# Surrogate-model predictions for materials that may not exist

P6_3mc ZnO (10-10) with a Pnma Cr3C (010) overlayer by ML-r2SCAN+rVV10 with HSE06 band edges (remark: this method failed a lab check) -> Schottky barrier Φn -0.09 eV
Fd-3m Si (100) with a Fm-3m AcH2 (110) overlayer by ML-r2SCAN+rVV10 with HSE06 band edges (remark: this method failed a lab check) -> Schottky barrier Φn 0.40 eV
R-3c Al2O3 (0001) with a C2/m Nb6C5 (110) overlayer, coincidence cell 2 by ML-r2SCAN+rVV10 with HSE06 band edges (remark: this method failed a lab check) -> Schottky barrier Φn 3.99 eV
F-43m SiC (110) with a P2_1/m HfTe3 (001) overlayer by ML-r2SCAN+rVV10 with HSE06 band edges (remark: this method failed a lab check) -> Schottky barrier Φn 0.76 eV